Estimates from a network trained on simulations for known or invented materials (not simulated directly).

Compound & Symmetry & Case & Method & Remark & Result \\
\hline
potassium carbonate & #114 & 300 K & ML-DFT (r2SCAN) & - & κ$_{L}$ (isotopically pure) 0.93 W/(m·K) \\
GdO(OH) in bilayer form & - & - & ML-r²SCAN+rVV10 & this method failed a lab check & work of adhesion 0.652 J m-2 \\